Surrogate-model predictions for known or invented materials (not calculations).

| formula | symmetry | system | method | remark | result |
|---|---|---|---|---|---|
| Na3VO4 | I-42m | - | ML-r2SCAN meta-GGA | - | ε$_{∞}$ (r2SCAN) 2.6 |
| Ta$_{3}$Ga$_{2}$ | No. 127 | Ga–Ta exchange defect, charge: 0 | ML-r2SCAN meta-GGA | - | site-exchange energy for two neighboring atoms 4.3 eV |
| Sm$_{6}$Sn$_{2}$MoSe$_{3}$O$_{13}$ | No. 1 | - | ML-r2SCAN meta-GGA | - | ε$_{∞}$ (r2SCAN) 5.5 |
| Al | No. 166 | P at infinite dilution | ML-r2SCAN+rVV10 | - | heat of solution with respect to the pure elemental solute 0.6 eV |
| Sc$_{3}$GaO$_{6}$ | No. 148 | neutral vacant oxygen site, μ_O at the O-rich limit | ML-r2SCANh | - | formation energy E$_{f}$ 6.1 eV |
| non-crystalline phosphorus silicon titanium oxide (P$_{0.51}$Si$_{0.27}$Ti$_{0.22}$O$_{2.255}$) | - | - | ML-r2SCAN+rVV10 | a learned potential made the glass | E$_{form}$ -2.7 eV atom⁻¹ |
| CaMoO$_{4}$ | No. 88 | molybdenum-on-calcium antisite defect, under the most favorable growth conditions for the defect | ML-r2SCAN with HSE06 band edges | further charges may be stable | ΔH$_{f}$ (E$_{F}$ = E$_{VBM}$ + E$_{g}$/2) 1.3 eV |
| interface between Ir(001) and Si-terminated RuSi(111) | - | - | ML-r2SCAN+rVV10 | this method failed a lab check | work of separation (WoS) 4.5 J m-2 |
| TiZn$_{2}$In | No. 123 | - | ML-r2SCAN meta-GGA | - | compression modulus 104 GPa |
| Sr$_{2}$CaTe$_{3}$ | No. 62 | temperature: 300 | ML-r2SCAN+rVV10 | - | isotope-pure κ$_{ph}$ at T = 300 K, averaged over directions (BTE, r2SCAN) 2.9 W/m·K |
| MgCd3Se4 | Amm2 | Se on Cd's site | ML-r2SCAN+rVV10 with HSE06 band edges | further charges may be stable | E(0/+) - E$_{VBM}$ 0.6 eV |
| RbCd$_{15}$As$_{7}$Cl$_{3}$F$_{14}$ | No. 14 | vacant arsenic site, under the most favorable growth conditions for the defect | ML-r2SCAN+rVV10 with HSE06 band edges | further charges may be stable | ΔH$_{f}$ (E$_{F}$ = E$_{VBM}$ + E$_{g}$/2) 1.2 eV |
| Mg4TeSe2S | P-4m2 | - | ML-r2SCANh | - | predicted energy band gap 3.1 eV |
| KLaGeS$_{4}$ | No. 4 | - | ML-r2SCAN and r2SCAN+rVV10 | - | static k value 10 |
| La$_{3}$Mg$_{2}$Ni$_{2}$GeRh | No. 186 | - | ML-HSE06 hybrid DFT | - | predicted energy band gap 0.0 eV |
| K12Pr10Se3S20 | P2 | (301) surface | ML-r2SCAN+rVV10 | - | E$_{surf}$ 0.6 J m-2 |